Estimates for ideal, clean interfaces

Within ML-r2SCAN+rVV10, potassium peroxide (110) (Cmce) covered by Zr5Te4(110) (I4/m) (remark: this method failed a lab check: work of separation) is found to have a work of separation of 0.75 J/m².

Within ML-r2SCAN+rVV10, titanium trialuminide (001) (I4/mmm) covered by indium bismuthide (001) (P4/nmm) is found to have a work of separation of 1.42 J/m².

platinum manganese (101) (P4/mmm) covered by iron palladium (101) (P4/mmm) was studied in ML-r2SCAN+rVV10, where its work of separation equals 3.73 J/m².

W(110) on MoO3(100) (molybdite structure) was studied in ML-r2SCAN+rVV10 (remark: this method failed a lab check: a work of adhesion's change between two substrates), where its work of separation equals 2.04 J/m².

Within ML-r2SCAN+rVV10, a silver(001) coating on wurtzite-type aluminum nitride (10−10) (remark: this method failed its lab check) is found to have a work of separation of 1.5 J/m².

a lanthanum(001) coating on titanium dioxide (001) (brookite type) was studied in ML-r2SCAN+rVV10 (remark: this method failed a lab check: a work of adhesion's change between two substrates), where its work of separation equals 2.07 J/m².

an Al3Sc(111) coating on C49-type zirconium disilicide (001) was studied in ML-r2SCAN+rVV10 (remark: this method has passed no lab check, and failed one on pairs that react), where its work of separation equals 2.32 J/m².

Within ML-r2SCAN+rVV10, a lead(001) coating on C49-type hafnium disilicide (111) (remark: this method has passed no lab check, and failed one on pairs that react) is found to have a work of separation of 1.14 J/m².

Pm-3m LaMg(100) on R-3m Bi(0001) was studied in ML-r2SCAN+rVV10, where its work of separation equals 1.92 J/m².

Within ML-r2SCAN+rVV10, P6/mmm ThIr5(10-10) on F-43m AlAs(110) (remark: this method failed a lab check: work of separation) is found to have a work of separation of 2.68 J/m².

zirconium trisulfide (001) (P2_1/m) covered by zirconia(110) (Pca2_1) was studied in ML-r2SCAN+rVV10, where its work of separation equals 0.58 J/m².

Within ML-r2SCAN+rVV10, calcium chloride (100) (Pnnm) covered by lead sulfide (100) (Fm-3m) is found to have a work of separation of 0.39 J/m².

Within ML-r2SCAN+rVV10, boron nitride (111)B (F-43m) covered by copper(111) (Fm-3m) (remark: this method failed a lab check: work of separation) is found to have a work of separation of 2.12 J/m².

Within ML-r2SCAN+rVV10, copper niobium selenide (110) (P-43m) covered by NaInS2(10-14) (R-3m) is found to have a work of separation of 0.66 J/m².

tungsten(110) (Im-3m) covered by Ag3Sn(021) (Pmmn) was studied in ML-r2SCAN+rVV10, where its work of separation equals 3.08 J/m².

Within ML-r2SCAN+rVV10, YMg(100) (Pm-3m) covered by ruthenium aluminide (110) (Pm-3m) is found to have a work of separation of 3.2 J/m².

Within ML-r2SCAN+rVV10, P21212 Pd7Se4(100) on I4/mcm Nb5Si3(100) is found to have a work of separation of 4.15 J/m².

silver tetrafluoroaurate (100) (I4/mcm) covered by boron nitride (0001) (P6_3/mmc) was studied in ML-r2SCAN+rVV10, where its work of separation equals 0.37 J/m².